tetragonal Cd2Be (101) (I4/mmm) by ML-r²SCAN -> electron work function 4.11 eV
monoclinic Ba2AgAu3 (Cm) by ML-r²SCAN -> estimated energy gap 0.00 eV